cubic CdSe(110) contacted by cubic YZn(100)
functional: ML-r2SCAN+rVV10 with HSE06 band edges
remark: this method failed a lab check
electron Schottky barrier: -0.33 eV

Sr2B2O5 (space group P21/c), (100) surface, from the bulk band edges
functional: ML-r2SCAN
valence band maximum below the vacuum level: 5.25 eV

non-crystalline Ta0.43Pb0.34La0.23O1.76
functional: ML-r2SCAN+rVV10
remark: a learned potential made the glass
mass density: 7.77 g/cm^3

monolayer Sb2Te3 on Sn(101)
functional: ML-r2SCAN+rVV10 with HSE06 band edges
remark: this method failed a lab check
electron Schottky barrier: -0.15 eV